Estimated by a model fitted to DFT

FePt(101) [P4/mmm]/SrPd₂(111) [Fd3̄m]
functional: ML-estimated r2SCAN+rVV10
work of interfacial separation: 2.36 J/m2

Al(001) on Mg-ended MgB2(0001) (aluminium diboride structure)
functional: ML-estimated r2SCAN+rVV10
remark: this method has passed no lab check, and failed one on pairs that react
work of separation (WoS): 2.02 J/m2

Ti₅Al₂C₃(0001) [R3̄m]/Sr₂ZnN₂(001) [I4/mmm]
functional: ML-estimated r2SCAN+rVV10
remark: this method failed a lab check: work of separation
work of interfacial separation: 2.26 J/m2

ThRh₃(111) [Pm3̄m]/Ti₂O(0001) [P3̄m1]
functional: ML-estimated r2SCAN+rVV10
work of interfacial separation: 5.26 J/m2

Bi₂Ru₂O₇(100) [Fd3̄m]/Mo₅Ge₃(100) [I4/mcm]
functional: ML-estimated r2SCAN+rVV10
work of interfacial separation: 2.72 J/m2

P6/mmm YCu5(10-10) on P6/mmm NbB2(10-11)
functional: ML-estimated r2SCAN+rVV10
work of interfacial separation: 2.82 J/m2

HoS(100) [Fm3̄m]/LaCuOS(001) [P4/nmm]
functional: ML-estimated r2SCAN+rVV10
remark: this method failed a lab check: work of separation
work of interfacial separation: 1.9 J/m2

Ca₂Pt₃O₈(0001) [R3̄m]/RbLaO₂(0001) [R3̄m]
functional: ML-estimated r2SCAN+rVV10
work of interfacial separation: 0.95 J/m2

V₈N(100) [P4₂/mnm]/PtGe₂(110) [Pnnm]
functional: ML-estimated r2SCAN+rVV10
work of interfacial separation: 4.44 J/m2

P-31m BaSb2O6(10-12) on Fm-3m NaCl(100)
functional: ML-estimated r2SCAN+rVV10
work of interfacial separation: 0.55 J/m2

Ti₂GaN(0001) [P6₃/mmc]/MgB₂(101̄1) [P6/mmm]
functional: ML-estimated r2SCAN+rVV10
work of interfacial separation: 4.04 J/m2

VIr₃(100) [Pm3̄m]/RbMnF₃(100) [Pm3̄m]
functional: ML-estimated r2SCAN+rVV10
remark: this method failed a lab check: work of separation
work of interfacial separation: 1.6 J/m2